TlCeAgS3 (Cmcm)
functional: ML-r2SCAN meta-GGA
r2SCAN-BTE orientationally averaged lattice thermal conductivity at 300 K in the isotopically pure limit: 0.98 W m-1 K-1

TlSrSbS4 (P21/m), at 300 K
functional: ML-r2SCAN+rVV10
isotopically pure lattice thermal conductivity: 0.52 W m-1 K-1

SiH14C15O3 (Cm), temperature: 300
functional: ML-r2SCAN meta-GGA
r2SCAN-BTE orientationally averaged lattice thermal conductivity at 300 K in the isotopically pure limit: 1.48 W m-1 K-1

Zr2Rh2GeTe (I41/a), temperature: 300
functional: ML-r2SCAN+rVV10
r2SCAN-BTE orientationally averaged lattice thermal conductivity at 300 K in the isotopically pure limit: 9.3 W m-1 K-1

LiMgAlP2 (I-4)
functional: ML-r2SCAN+rVV10
r2SCAN-BTE orientationally averaged lattice thermal conductivity at 300 K in the isotopically pure limit: 13.4 W m-1 K-1

GaO (Imm2), at 300 K
functional: ML-r2SCAN meta-GGA
isotopically pure lattice thermal conductivity: 34 W m-1 K-1

KAs (P-6m2), at 300 K
functional: ML-r2SCAN+rVV10
isotopically pure lattice thermal conductivity: 1.17 W m-1 K-1

CH6N6O (P21/c)
functional: ML-r2SCAN meta-GGA
r2SCAN-BTE orientationally averaged lattice thermal conductivity at 300 K in the isotopically pure limit: 2.41 W m-1 K-1

Sn2S3 (Pnma), at 300 K
functional: ML-r2SCAN+rVV10
isotopically pure lattice thermal conductivity: 2.15 W m-1 K-1

MgGaCrS4 (Imma), temperature: 300
functional: ML-r2SCAN meta-GGA
r2SCAN-BTE orientationally averaged lattice thermal conductivity at 300 K in the isotopically pure limit: 8.0 W m-1 K-1

LiHgTaS4 (I-4), at 300 K
functional: ML-r2SCAN meta-GGA
isotopically pure lattice thermal conductivity: 1.04 W m-1 K-1

Ga3P4 (P1), at 300 K
functional: ML-r2SCAN+rVV10
isotopically pure lattice thermal conductivity: 20.0 W m-1 K-1

Rb10Te4S (I4/m), at 300 K
functional: ML-r2SCAN+rVV10
isotopically pure lattice thermal conductivity: 0.90 W m-1 K-1

Ba3Hf2O7 (I4/mmm)
functional: ML-r2SCAN meta-GGA
r2SCAN-BTE orientationally averaged lattice thermal conductivity at 300 K in the isotopically pure limit: 4.4 W m-1 K-1

Cs2MgGeTe4 (I-42m)
functional: ML-r2SCAN+rVV10
r2SCAN-BTE orientationally averaged lattice thermal conductivity at 300 K in the isotopically pure limit: 1.08 W m-1 K-1

BaAuTe (P63/mmc), at 300 K
functional: ML-r2SCAN+rVV10
isotopically pure lattice thermal conductivity: 1.35 W m-1 K-1

Rb4ZrPa2MoO12 (P21), at 300 K
functional: ML-r2SCAN meta-GGA
isotopically pure lattice thermal conductivity: 1.67 W m-1 K-1

Sr9Ca4Bi7RuO33 (P-1)
functional: ML-r2SCAN meta-GGA
r2SCAN-BTE orientationally averaged lattice thermal conductivity at 300 K in the isotopically pure limit: 2.43 W m-1 K-1

GaAl4P5 (P21)
functional: ML-r2SCAN+rVV10
r2SCAN-BTE orientationally averaged lattice thermal conductivity at 300 K in the isotopically pure limit: 43 W m-1 K-1

Ge4TeS3 (R3m), at 300 K
functional: ML-r2SCAN+rVV10
isotopically pure lattice thermal conductivity: 2.25 W m-1 K-1

ScSe2Br2 (P-1)
functional: ML-r2SCAN+rVV10
r2SCAN-BTE orientationally averaged lattice thermal conductivity at 300 K in the isotopically pure limit: 1.62 W m-1 K-1

RbNaAl2Te4 (C2)
functional: ML-r2SCAN+rVV10
r2SCAN-BTE orientationally averaged lattice thermal conductivity at 300 K in the isotopically pure limit: 0.57 W m-1 K-1

ZnBeTe2 (R3m), temperature: 300
functional: ML-r2SCAN+rVV10
r2SCAN-BTE orientationally averaged lattice thermal conductivity at 300 K in the isotopically pure limit: 25.7 W m-1 K-1

Sr3OS2 (C2/c), at 300 K
functional: ML-r2SCAN meta-GGA
isotopically pure lattice thermal conductivity: 3.09 W m-1 K-1